Rough figures, taken from calculations and perturbed at random.

The approximate r2SCAN functional places the migration energy (Em) for three-dimensional transport for He_i migration in TiC (Fm-3m, No. 225, rock-salt) at 0.9 eV.
We consider Ni_i migration in Ga2O3 (C2/m, No. 12, β-phase, +1 charge state, unpaired electrons: 1), for which the approximate HSE06 energy barrier for migration along [0 1 0] is 0.2 eV.
Within approximate HSE06, the energy barrier for migration along [0 0 1] for V_Ti-mediated Zr_Ti diffusion in TiO2 (P42/mnm, No. 136, rutile, -4 charge state) comes to about 2.32 eV.
Q: What is the approximate HSE06 energy barrier for migration along [0 0 1] for Fe_i migration in TiO2 (P42/mnm, No. 136, rutile, +3 charge state, unpaired electrons: 3) (remark: The test that the top is a first-order saddle didn't settle; If the spin changes on the way, to 5 unpaired electrons, the barrier in r2SCAN could be as low as 0.20 eV; In HSE06 the form with 5 unpaired electrons is 0.30 eV lower, and its own barrier is 0.24 eV)? A: 0.48 eV.
Note that the approximate r2SCAN migration energy (Em) for three-dimensional transport for Li_i migration in BAs (F-43m, No. 216, zinc-blende, +1 charge state) is 1.69 eV.
For Fe_i migration in SiC (F-43m, No. 216, 3C, neutral, unpaired electrons: 2), we find the approximate HSE06 migration energy (Em) for three-dimensional transport to be 2.85 eV.
Property: migration energy (Em) for three-dimensional transport; system: H migration by the interstitial mechanism in YF3 (Pnma, orthorhombic, charge -1); approximate r2SCAN value: about 1.10 eV.
The approximate HSE06 data give the migration energy (Em) for three-dimensional transport for Br migration by the interstitial mechanism in ZnTe (F-43m, zinc-blende, charge +1) (remark: The final single points moved r2SCAN's barrier by -0.15 eV, so it depends on the k-points, or on which electronic state a run finds) as about 0.4 eV.
In this work, the migration energy (Em) for three-dimensional transport for Al migration by the vacancy mechanism in GaP (F-43m, zinc-blende, on Ga's site, paired with a vacancy of Ga, charge -3) at the approximate HSE06 level is about 1.89 eV.
In approximate r2SCAN, the migration barrier in the (0 0 1) plane associated with V_La-mediated B_La diffusion in La2O3 (P-3m1, No. 164, hexagonal, -3 charge state) is about 1.59 eV.
The approximate HSE06 functional places the migration barrier in the (0 0 1) plane for vanadium migration by the interstitial mechanism in SiC (P63mc, 4H, charge 0, unpaired electrons: 1) (remark: The lowest form's or the saddle's largest moves, in the smaller cell and then in HSE06, add up to over 0.8 Å, so HSE06's value is less sure) at 2.97 eV.
In this work, the migration barrier in the (0 0 1) plane for Zn_i migration in WS2 (P63/mmc, No. 194, bulk 2H, +2 charge state) at the approximate r2SCAN level is about 1.05 eV.
What does approximate r2SCAN give for the migration energy (Em) for three-dimensional transport of Ni_i migration in CaF2 (Fm-3m, No. 225, fluorite-type, neutral)? about 0.65 eV.
As for S_i migration in YOF (R-3m, No. 166, rhombohedral, -2 charge state) (remark: In r2SCAN a form with the displaced host atom further from the guest, or the host further rearranged, lies up to 0.2 eV below the lowest compact form), the migration barrier in the (0 0 1) plane with approximate r2SCAN comes out at about 0.51 eV.
For V_Zn-mediated Be_Zn diffusion in ZnO (-2 charge state), we find the approximate r2SCAN migration energy (Em) for three-dimensional transport to be 1.9 eV.
